{"formula": "Ca9As2S6", "sg": "Fdd2", "case": "Cl on S's site, in the growth that favours it most", "xc": "ML-r2SCAN+rVV10 with HSE06 band edges", "remark": "further charges may be stable", "formation energy with Fermi level in mid gap [eV]": -0.2}
{"formula": "BaFe2GeSe6", "sg": "P4/mbm, no. 127", "case": "barium-site potassium, at the allowed chemical potentials that minimize its formation energy", "xc": "ML-r2SCAN+rVV10 with HSE06 band edges", "remark": "further charges may be stable", "formation energy with Fermi level in mid gap [eV]": 0.1}
{"formula": "BaLa2In2O7", "sg": "P42/mnm, no. 136", "case": "indium-site platinum, at the allowed chemical potentials that minimize its formation energy", "xc": "ML-r2SCAN with HSE06 band edges", "remark": "further charges may be stable", "formation energy with Fermi level in mid gap [eV]": 0.8}
{"formula": "Y4Hf3O12", "sg": "P-1, no. 2", "case": "yttrium-site magnesium, at the allowed chemical potentials that minimize its formation energy", "xc": "ML-r2SCAN with HSE06 band edges", "remark": "further charges may be stable", "formation energy with Fermi level in mid gap [eV]": 0.2}
{"formula": "BaBi2Al2O7", "sg": "P42/mnm", "case": "Bi vacancy, in the growth that favours it most", "xc": "ML-r2SCAN with HSE06 band edges", "remark": "further charges may be stable", "formation energy with Fermi level in mid gap [eV]": 3.5}
{"formula": "ordered SrSn0.5Si0.5As2", "sg": "C2/c, no. 15", "case": "arsenic-on-silicon antisite defect, at the allowed chemical potentials that minimize its formation energy", "xc": "ML-r2SCAN with HSE06 band edges", "remark": "further charges may be stable", "formation energy with Fermi level in mid gap [eV]": 1.0}
{"formula": "CuGaTeS", "sg": "Cc", "case": "Ga on Cu's site, in the growth that favours it most", "xc": "ML-r2SCAN with HSE06 band edges", "remark": "further charges may be stable", "formation energy with Fermi level in mid gap [eV]": 1.5}
{"formula": "CsScTeSe", "sg": "P-3m1, no. 164", "case": "selenium-site germanium, at the allowed chemical potentials that minimize its formation energy", "xc": "ML-r2SCAN+rVV10 with HSE06 band edges", "remark": "further charges may be stable", "formation energy with Fermi level in mid gap [eV]": 1.7}
{"formula": "perovskite barium hafnium sulfide", "case": "interstitial hydrogen", "xc": "an ML model of the study of a defect (r2SCAN, against HSE06's band edges)", "remark": "further charges may be stable", "defect's formation energy in mid-gap, under the growth that favours it [eV]": 0.7}
{"formula": "calcium metagermanate", "sg": "P-1, no. 2", "case": "germanium-site gallium, at the allowed chemical potentials that minimize its formation energy", "xc": "ML-r2SCAN with HSE06 band edges", "remark": "further charges may be stable", "formation energy with Fermi level in mid gap [eV]": 0.9}
{"formula": "Ba2Y2O5", "sg": "C2/m, no. 12", "case": "interstitial fluorine", "xc": "an ML model of the study of a defect (r2SCAN, against HSE06's band edges)", "remark": "further charges may be stable", "defect's formation energy in mid-gap, under the growth that favours it [eV]": 0.4}
{"formula": "Ba2Bi2Te5", "sg": "P21/c, no. 14", "case": "tellurium self-interstitial, at the allowed chemical potentials that minimize its formation energy", "xc": "ML-r2SCAN with HSE06 band edges", "remark": "further charges may be stable", "formation energy with Fermi level in mid gap [eV]": 1.1}
{"formula": "Sr6ZrO8", "sg": "Fm-3m, no. 225", "case": "strontium-site lithium, at the allowed chemical potentials that minimize its formation energy", "xc": "ML-r2SCAN with HSE06 band edges", "remark": "further charges may be stable", "formation energy with Fermi level in mid gap [eV]": 0.3}
{"formula": "TlAlGeS3", "sg": "P21/m", "case": "Au on Ge's site, in the growth that favours it most", "xc": "ML-r2SCAN with HSE06 band edges", "remark": "further charges may be stable", "formation energy with Fermi level in mid gap [eV]": 0.3}
{"formula": "Y3CuSiSe7", "sg": "P63, no. 173", "case": "silicon-site phosphorus, at the allowed chemical potentials that minimize its formation energy", "xc": "ML-r2SCAN+rVV10 with HSE06 band edges", "remark": "further charges may be stable", "formation energy with Fermi level in mid gap [eV]": 0.7}
{"formula": "barium monoxide", "sg": "Fm-3m, no. 225", "case": "oxygen-site iodine, at the allowed chemical potentials that minimize its formation energy", "xc": "ML-r2SCAN with HSE06 band edges", "remark": "further charges may be stable", "formation energy with Fermi level in mid gap [eV]": 0.9}